Surrogate-model predictions

{"formula": "4H-SiC", "case": "Cl-on-Si substitution immediately neighbouring substitutional C on the Si site", "xc": "estimated HSE06", "binding energy for C_Si(0) + Cl_Si(+2) → C_Si–Cl_Si(+2) [eV]": 0.77}
{"formula": "sinoite (Si2N2O)", "case": "Cl_N-Te_O pair", "xc": "ML-predicted HSE06", "binding energy (positive if they attract) (Cl_N(+2) + Te_O(+1) → Cl_N–Te_O(+3)) [eV]": -0.8}
{"formula": "diamond", "case": "Re at a site normally held by C immediately neighbouring one Ge atom in place of a host C atom", "xc": "estimated HSE06", "binding energy of the pair in charge state -1 [eV]": 0.01}
{"formula": "m-HfO2", "case": "titanium replacing a hafnium atom beside a lithium atom occupying a hafnium site", "xc": "estimated HSE06", "energy released by the reaction Li_Hf(-1) + Ti_Hf(0) → Li_Hf–Ti_Hf(-1) [eV]": 0.42}
{"formula": "bulk 2H-WSe2", "case": "Mo_W-Ta_W pair", "xc": "ML-HSE06", "energy gain upon Mo_W(0) + Ta_W(-1) → Mo_W–Ta_W(-1) [eV]": -0.16}
{"formula": "diamond cubic Si", "sg": "Fd-3m", "case": "Li on Si's site next to interstitial Co", "xc": "ML-predicted HSE06", "reaction energy gain for Li_Si(-1) + Co_i(+1) → Li_Si–Co_i(0) [eV]": 1.29}
{"formula": "diamond-cubic Ge", "sg": "Fd-3m", "case": "nearest-neighbor pair of platinum on the germanium site and an arsenic atom occupying a germanium site", "xc": "estimated HSE06", "defect-pair binding energy for As_Ge(+1) + Pt_Ge(-2) → As_Ge–Pt_Ge(-1) [eV]": 0.83}
{"formula": "θ-Al2O3", "case": "extra, interstitial Li atom beside a F interstitial", "xc": "ML-predicted HSE06", "reaction energy gain for F_i(0) + Li_i(+1) → F_i–Li_i(+1) [eV]": 0.32}